Estimates for ideal, clean interfaces

compound & theory & remark & work of separation W$_{sep}$ [J/m²] \\
\hline
WSi$_{2}$(001)/PtS(101) junction & ML-estimated r2SCAN+rVV10 & this method failed a lab check: work of separation & 2.23 \\
Zr(0001)–LiYF$_{4}$(101) interface & ML-estimated r2SCAN+rVV10 & this method failed a lab check: a work of adhesion's change between two substrates & 0.86 \\
R-3m Y2C(10-14) on P4/mmm MnPt(001) & ML-estimated r2SCAN+rVV10 & - & 2.88 \\
Pnma SrRuO3(010) on Fd-3m YPt2(100) & ML-estimated r2SCAN+rVV10 & - & 4.71 \\